These calculated values have been blurred a little, so none is exact

Task: estimate the approximate HSE06 result for a single F atom replacing O and the O vacancy side by side in α-quartz SiO2.
Answer: transition level below conduction band (0/-1) 2.6 eV

Task: estimate the approximate HSE06 result for the C_O substitutional defect next to a single W atom replacing Hf in Hf0.5Zr0.5O2 in hafnia's polar orthorhombic form, with Hf and Zr in alternate (001) planes (remark: the host may rearrange around C_O–W_Hf(+6); C_O–W_Hf(+6) may not be converged).
Answer: depth of the +6/0 level below the CBM 2.98 eV

Task: estimate the approximate HSE06 result for Te on Si's site next to interstitial C in c-Si (remark: the host may rearrange around Te_Si–C_i(+1)).
Answer: transition level below conduction band (+2/+1) 0.66 eV

Q: What does approximate HSE06 give for a complex of a vacancy on the Sr site and a missing Sr atom in tetragonal SrTiO3 (remark: sensitive to the host's soft mode; the perfect host can distort, which the reference lacks; the host may rearrange around v_Sr–v_Sr(-1); v_Sr–v_Sr(-4) may not be converged)?
A: The ε(-1/-4) measured down from the conduction band edge is 2.75 eV.

Task: estimate the approximate HSE06 result for the Ti_Hf substitutional defect and Y on the Hf sublattice side by side in monoclinic HfO2 (P21/c).
Answer: charge transition level (0/-1) below the conduction band minimum 5.25 eV

Task: estimate the approximate HSE06 result for Si substituting for B with Si at a site normally held by B as its nearest neighbour in cubic BN.
Answer: ε(+1/0) measured down from the conduction band edge 0.86 eV